Approximate values from a learned model:

With ML-r²SCAN, we obtain for the (211) surface of Ti2Li6Co (Fm-3m) a DFT-r2SCAN CO adsorption energy of -2.59 eV.
With ML-r²SCAN, we obtain for the (10-11) surface of Sc7Ti2TaN10 (P63/mmc) a F adsorption energy (r2SCAN) of -3.15 eV.
Calculations on the (111) surface of BaCu5GaP2 (P4/mmm) with ML-RPBE yield a *OH adsorption energy ΔE from RPBE of -0.50 eV.
Calculations on the (0 1 0) YCoSi2 surface (Pbcm) with ML-RPBE yield a RPBE-calculated hydrogen adsorption energy ΔE_H* of -0.45 eV.
With an ML model of the study of adsorption in HSE06 (starting from r2SCAN's structures), we obtain for the (1 0 1) Zr2TaFe3Rh5 surface (Cm) an E_ads(S) from HSE06 of -2.85 eV.
With ML-RPBE, we obtain for the (1 1 2) TmCo2Ge2 surface (I4/mmm) a *OH adsorption energy ΔE from RPBE of -0.73 eV.
With ML-RPBE, we obtain for the (0 0 1) CNb2Au surface (Cmmm) a RPBE-calculated hydrogen adsorption energy ΔE_H* of -0.37 eV.
Calculations on the (0001) Co2Ni3Pd surface (R-3m) with ML-r²SCAN yield a N adsorption energy (r2SCAN) of 0.35 eV.